Estimates, from a fitted model

ML-estimated energy gap [eV]:
Cs2La2FeP2S10 = 2.28
ordered FeTe0.25S0.75 = 0.66
Eu2In7AsSe3S8 = 1.70
K4ZnCd2In2Te8 = 1.79
AgCd2InSe4 (I-42m) = 1.13
Bi2Te0.2Se2.8 = 0.38
Rb2BaY2Te5 = 2.28
Nd0.15Lu0.85AgO2 = 3.61
B0.7Ga0.3N = 5.32
Si2PdS = 0.95
Gd2CrGaO6 = 3.49
KTiVO5 (Pna21) = 2.45
Fe0.17ZrSe1.7Te0.3 = 0.31
Mg0.25Cu0.75WO4 = 2.48
Al0.9In0.1As0.33Sb0.67 (F-43m) = 1.59
Ba3As2S8 = 2.44
Sn0.33Ir0.67O2 = 1.03
In1.6Cu0.4Se2.01 = 0.99
Sm0.3Pr0.7ZnAsO = 1.68
Sr7Y2HfNb6O27 = 4.17
Zn3S3O10 = 6.15
BiTe0.8Se0.2Br = 0.65
Zn2Os2O7 = 0.17
NaCd4InSe6 = 1.91